{"formula": "CoSrSi2O6", "sg": "C2/c, no. 15", "xc": "ML-r2SCAN+U", "hydrostatic bulk modulus [GPa]": 116}
{"formula": "CaSr5Te6", "sg": "C2/m, no. 12", "xc": "ML-r2SCAN+rVV10", "hydrostatic bulk modulus [GPa]": 37}